A fitted model's guesses for real and hypothetical materials

Task: estimate the ML-r2SCAN+rVV10 result for a bilayer of NbNi2Te2 (remark: this method failed a lab check).
Answer: separation work 0.376 J/m²

Q: What does ML-HSE06+SOC give for the junction between HgxMg1−xS (x = 0.3125) and AlAs1−xSbx (x = 0.125) on a (001) GaAs0.625P0.375 substrate (remark: this method failed a lab check)?
A: The Ev(Hg0.3125Mg0.6875S) - Ev(AlAs0.875Sb0.125) is -1.54 eV.